{"formula": "YOF(0001) [R-3m] with a RbI(110) [Fm-3m] overlayer", "xc": "ML-r²SCAN+rVV10", "remark": "this method failed a lab check", "work of separation [J/m²]": 0.2}
{"formula": "rhombohedral InSb3O6", "sg": "R-3, No. 148", "case": "(0001) surface plane, from the bulk band edges", "xc": "ML-DFT-r2SCAN", "ionization energy [eV]": 5.3}
{"formula": "non-crystalline SiBaTaOxNy (Si:Ba:Ta = 48:36:16, O:N = 78:22)", "xc": "ML-r²SCAN+rVV10", "remark": "a learned potential made the glass", "Young's modulus [GPa]": 66}
{"formula": "monoclinic NiMoO4", "sg": "P2/c, No. 13", "case": "neutral O-site vacancy, at the O-rich extreme", "xc": "ML-r²SCANh", "formation energy [eV]": 4.3}